Values estimated by a neural network for possibly hypothetical materials (not first-principles results)

Calculations on an InP/AlAs$_{1-x}$Sb$_x$ (x = 0.9375) heterostructure, (001) orientation, at the in-plane lattice constant of Al$_{0.5}$Ga$_{0.5}$Sb with ML-HSE06+SOC (remark: this method failed a lab check) yield a CBM of AlAs$_{0.0625}$Sb$_{0.9375}$ relative to InP of 0.99 eV.

Calculations on In0.4375Ga0.5625As/Al0.9375Ga0.0625As0.3125P0.6875 on Al0.375Ga0.625P(001) with ML-HSE06+SOC (remark: this method failed a lab check) yield a CBM of Al$_{0.9375}$Ga$_{0.0625}$As$_{0.3125}$P$_{0.6875}$ relative to In$_{0.4375}$Ga$_{0.5625}$As of 0.00 eV.

With ML-HSE06+SOC, we obtain for an In$_{0.6875}$Al$_{0.3125}$As$_{0.6875}$Sb$_{0.3125}$/InAs$_{1-x}$P$_x$ (x = 0.5625) heterostructure, (001) orientation, at the in-plane lattice constant of GaSb (remark: this method failed a lab check) a CBM of InAs$_{0.4375}$P$_{0.5625}$ relative to In$_{0.6875}$Al$_{0.3125}$As$_{0.6875}$Sb$_{0.3125}$ of -0.24 eV.

Calculations on an In$_x$Ga$_{1-x}$P (x = 0.625)/In$_x$Al$_{1-x}$As (x = 0.1875) heterostructure, (110) orientation, at the in-plane lattice constant of GaAs with ML-HSE06+SOC (remark: this method failed a lab check) yield a CBM of In$_{0.1875}$Al$_{0.8125}$As relative to In$_{0.625}$Ga$_{0.375}$P of 0.04 eV.

Calculations on an In$_{0.8125}$Ga$_{0.1875}$As$_{0.6875}$P$_{0.3125}$/GaP heterostructure, (001) orientation, at the in-plane lattice constant of InP with ML-HSE06+SOC (remark: this method failed a lab check) yield a CBM of GaP relative to In$_{0.8125}$Ga$_{0.1875}$As$_{0.6875}$P$_{0.3125}$ of 0.31 eV.

Calculations on a Cd$_x$Mg$_{1-x}$S (x = 0.1875)/Hg$_x$Mg$_{1-x}$S (x = 0.125) heterostructure, (110) orientation, at the in-plane lattice constant of GaAs with ML-HSE06+SOC (remark: this method failed a lab check) yield a CBM of Hg$_{0.125}$Mg$_{0.875}$S relative to Cd$_{0.1875}$Mg$_{0.8125}$S of -0.31 eV.

Calculations on a GaAs$_{1-x}$P$_x$ (x = 0.5625)/In$_{0.0625}$Al$_{0.875}$Ga$_{0.0625}$P heterostructure, (001) orientation, at the in-plane lattice constant of GaAs with ML-HSE06+SOC (remark: this method failed a lab check) yield a CBM of In$_{0.0625}$Al$_{0.875}$Ga$_{0.0625}$P relative to GaAs$_{0.4375}$P$_{0.5625}$ of -0.48 eV.

With ML-HSE06+SOC, we obtain for a Ge/Si$_{1-x}$Ge$_x$ (x = 0.28125) heterostructure, (001) orientation, at the in-plane lattice constant of GaAs (remark: this method failed a lab check) a CBM of Si$_{0.71875}$Ge$_{0.28125}$ relative to Ge of -0.48 eV.

With ML-HSE06+SOC, we obtain for AlAs0.0625Sb0.9375/In0.25Ga0.75As0.875Sb0.125 on InAs0.5625P0.4375(001) (remark: this method failed a lab check) a CBM of In$_{0.25}$Ga$_{0.75}$As$_{0.875}$Sb$_{0.125}$ relative to AlAs$_{0.0625}$Sb$_{0.9375}$ of -1.04 eV.

With ML-HSE06+SOC, we obtain for In0.0625Al0.3125Ga0.625N/ZnO on In0.125Ga0.875N(0001) (remark: this method failed a lab check) a CBM of ZnO relative to In$_{0.0625}$Al$_{0.3125}$Ga$_{0.625}$N of -0.53 eV.

Calculations on a GaAs$_{1-x}$P$_x$ (x = 0.1875)/Zn$_x$Mg$_{1-x}$Se (x = 0.3125) heterostructure, (001) orientation, at the in-plane lattice constant of In$_{0.4375}$Ga$_{0.5625}$As with ML-HSE06+SOC (remark: this method failed a lab check) yield a CBM of Zn$_{0.3125}$Mg$_{0.6875}$Se relative to GaAs$_{0.8125}$P$_{0.1875}$ of 0.45 eV.

Calculations on Si0.09375Ge0.90625/Si0.625Ge0.375 on Si0.5625Ge0.4375(001) with ML-HSE06+SOC (remark: this method failed a lab check) yield a CBM of Si$_{0.625}$Ge$_{0.375}$ relative to Si$_{0.09375}$Ge$_{0.90625}$ of -0.30 eV.

With ML-HSE06+SOC, we obtain for Al0.625Ga0.375Sb/Al0.75Ga0.25As0.25Sb0.75 on GaSb(001) (remark: this method failed a lab check) a CBM of Al$_{0.75}$Ga$_{0.25}$As$_{0.25}$Sb$_{0.75}$ relative to Al$_{0.625}$Ga$_{0.375}$Sb of -0.12 eV.

With ML-HSE06+SOC, we obtain for an InSb$_{1-x}$P$_x$ (x = 0.5)/Si$_{1-x}$Ge$_x$ (x = 0.03125) heterostructure, (110) orientation, at the in-plane lattice constant of Si$_{0.75}$Ge$_{0.25}$ (remark: this method failed a lab check) a CBM of Si$_{0.96875}$Ge$_{0.03125}$ relative to InSb$_{0.5}$P$_{0.5}$ of 0.29 eV.

With ML-HSE06+SOC, we obtain for a Zn$_x$Cd$_{1-x}$Se (x = 0.1875)/In$_x$Al$_{1-x}$As (x = 0.1875) heterostructure, (110) orientation, at the in-plane lattice constant of InP (remark: this method failed a lab check) a CBM of In$_{0.1875}$Al$_{0.8125}$As relative to Zn$_{0.1875}$Cd$_{0.8125}$Se of 0.86 eV.

Calculations on an In$_x$Ga$_{1-x}$As (x = 0.75)/In$_{0.4375}$Al$_{0.1875}$Ga$_{0.375}$As$_{0.375}$P$_{0.625}$ heterostructure, (001) orientation, at the in-plane lattice constant of InAs$_{0.5625}$P$_{0.4375}$ with ML-HSE06+SOC (remark: this method failed a lab check) yield a CBM of In$_{0.4375}$Al$_{0.1875}$Ga$_{0.375}$As$_{0.375}$P$_{0.625}$ relative to In$_{0.75}$Ga$_{0.25}$As of 0.58 eV.

Calculations on a GaAs$_{1-x}$P$_x$ (x = 0.1875)/In$_x$Al$_{1-x}$As (x = 0.625) heterostructure, (110) orientation, at the in-plane lattice constant of GaAs with ML-HSE06+SOC (remark: this method failed a lab check) yield a CBM of In$_{0.625}$Al$_{0.375}$As relative to GaAs$_{0.8125}$P$_{0.1875}$ of -0.15 eV.

With ML-HSE06+SOC, we obtain for an InP/Zn$_{0.1875}$Cd$_{0.3125}$Mg$_{0.5}$Se heterostructure, (001) orientation, at the in-plane lattice constant of InP (remark: this method failed a lab check) a CBM of Zn$_{0.1875}$Cd$_{0.3125}$Mg$_{0.5}$Se relative to InP of 0.31 eV.

With ML-HSE06+SOC, we obtain for a Si$_{1-x}$Ge$_x$ (x = 0.03125)/Si$_{1-x}$Ge$_x$ (x = 0.15625) heterostructure, (110) orientation, at the in-plane lattice constant of Si (remark: this method failed a lab check) a CBM of Si$_{0.84375}$Ge$_{0.15625}$ relative to Si$_{0.96875}$Ge$_{0.03125}$ of 0.03 eV.

Calculations on an In$_x$Ga$_{1-x}$Sb (x = 0.0625)/Al$_{0.5625}$Ga$_{0.4375}$As$_{0.4375}$Sb$_{0.5625}$ heterostructure, (001) orientation, at the in-plane lattice constant of InAs with ML-HSE06+SOC (remark: this method failed a lab check) yield a CBM of Al$_{0.5625}$Ga$_{0.4375}$As$_{0.4375}$Sb$_{0.5625}$ relative to In$_{0.0625}$Ga$_{0.9375}$Sb of 0.20 eV.

Calculations on AlAs0.0625Sb0.9375/In0.0625Al0.9375As0.5625Sb0.4375 on GaSb(001) with ML-HSE06+SOC (remark: this method failed a lab check) yield a CBM of In$_{0.0625}$Al$_{0.9375}$As$_{0.5625}$Sb$_{0.4375}$ relative to AlAs$_{0.0625}$Sb$_{0.9375}$ of -0.34 eV.

Calculations on an In$_{0.5625}$Al$_{0.3125}$Ga$_{0.125}$P/GaAs$_{1-x}$P$_x$ (x = 0.375) heterostructure, (001) orientation, at the in-plane lattice constant of Al$_{0.625}$Ga$_{0.375}$As with ML-HSE06+SOC (remark: this method failed a lab check) yield a CBM of GaAs$_{0.625}$P$_{0.375}$ relative to In$_{0.5625}$Al$_{0.3125}$Ga$_{0.125}$P of -0.10 eV.

With ML-HSE06+SOC, we obtain for an InAs$_{1-x}$P$_x$ (x = 0.625)/GaAs heterostructure, (001) orientation, at the in-plane lattice constant of Al$_{0.5}$Ga$_{0.5}$As (remark: this method failed a lab check) a CBM of GaAs relative to InAs$_{0.375}$P$_{0.625}$ of 0.31 eV.

With ML-HSE06+SOC, we obtain for an In$_x$Ga$_{1-x}$Sb (x = 0.125)/Al$_{0.375}$Ga$_{0.625}$As$_{0.4375}$Sb$_{0.5625}$ heterostructure, (110) orientation, at the in-plane lattice constant of GaSb (remark: this method failed a lab check) a CBM of Al$_{0.375}$Ga$_{0.625}$As$_{0.4375}$Sb$_{0.5625}$ relative to In$_{0.125}$Ga$_{0.875}$Sb of -0.17 eV.